# Learned estimates of DFT results for known or invented materials

[ML-r²SCAN+rVV10 with HSE06 band edges] film of Tl(0001) on fluorite-type CaF2(111): barrier height Φ_Bn = 3.21 eV
[ML-r²SCAN+rVV10 with HSE06 band edges] HgCdBa2Se2S2 (P2_1/c), Mg at the Ba position (Mg_Ba), growth conditions giving the lowest defect formation energy (remark: further charges may be stable): defect formation energy with E_F halfway between the VBM and CBM = 1.02 eV
[ML-r²SCAN+U] NaBa4O10 (P-1), (01-1) surface, from the bulk band edges: valence band maximum below the vacuum level = 3.94 eV
[ML-r²SCAN+U+rVV10] MnTa2F12 (P-1): ΔH_f = -3.41 eV/atom
[ML-DFT (r2SCAN)] Zn8Ni (I4/mmm): shear elastic modulus = 33.3 GPa
[ML-DFT (r2SCAN)] Si0.68Ti0.32O1.8N0.14 glass (remark: a learned potential made the glass): ε_s = 7.03
[ML-DFT (r2SCAN)] Hf3CN (111) (C2/m): work function = 3.33 eV
[ML-hybrid DFT (HSE06)] InN (P6_3mc), H interstitial defect (H_i) (remark: further charges may be stable): (0/+) CTL above the VBM = 0.63 eV
[ML-r²SCAN+U] Sn3MnRb2O8 (R3m): electron effective mass m* = 0.36 m_0
[ML-r²SCAN+rVV10] Ca4P2O(001)/CdF2(111) interface (remark: this method failed a lab check): work of separation (WoS) = 1.06 J/m^2
[ML-r²SCAN+rVV10 with HSE06 band edges] InAs(110)/GaBO3(10-14) stack: band offset VBM(InAs) − VBM(GaBO3) = 3.75 eV
[ML-DFT (r2SCAN)] SnGaInCaN4 (010) (Pc): valence band maximum below the vacuum level = 4.43 eV
[ML-r²SCAN+U and HSE06] Cu4Fe3GeO8 (P-1): static dielectric constant ε_0 = 11.2
[ML-DFT (r2SCAN)] Bi3Pt6CaAs (P-6m2): plasma frequency = 3.55 eV
[ML-HSE06 + SOC] GaP/Ga0.8125Al0.1875As heterostructure, coherently strained to (001)-oriented AlAs0.0625P0.9375 (remark: this method failed a lab check): band offset CBM(Al0.1875Ga0.8125As) − CBM(GaP) = 0.03 eV
[ML-r²SCAN+rVV10] BiTl4Li2AsBr12 (C2): ΔH_f = -0.95 eV/atom
[an ML model of a dielectric-dependent hybrid + SOC] LaSc0.25Ga0.75O3/Bi0.5La0.5ScO3 heterostructure, coherently strained to (001)-oriented La0.5Bi0.5ScO3 (remark: this method failed a lab check): band offset VBM(LaGa0.75Sc0.25O3) − VBM(La0.5Bi0.5ScO3) = -0.77 eV
[ML-r²SCAN+rVV10] amorphous Y44Ga41Se15 (remark: a learned potential made the glass): mass density ρ_m = 5.34 g/cm3
[an ML model of a dielectric-dependent hybrid + SOC] β-In0.5Ga1.5O3/β-Al0.5In0.5GaO3 on β-Al0.25In0.25Ga1.5O3(010) (remark: this method failed a lab check): band offset VBM(β-In0.5Ga1.5O3) − VBM(β-Al0.5In0.5GaO3) = -0.16 eV
[ML-r²SCAN+rVV10] two-layer GeSb2Te4 (remark: this method failed a lab check): reversible work of separation per unit interface area = 0.328 J/m^2
[ML-r²SCAN+rVV10] Mo4HgIn2CdSr2O19 (P-4): ΔH_f = -2.18 eV/atom
[ML-HSE06 + SOC] In0.875Al0.125P0.625Sb0.375/Al0.125In0.875As heterostructure, coherently strained to (001)-oriented GaSb (remark: this method failed a lab check): band offset CBM(In0.875Al0.125As) − CBM(In0.875Al0.125P0.625Sb0.375) = -0.42 eV
[ML-DFT (r2SCAN)] NiAl5 (Cmmm): plasma frequency = 7.31 eV
[ML-r²SCAN+rVV10] N44H32 (P-1): electron effective mass m* = 10.0 m_0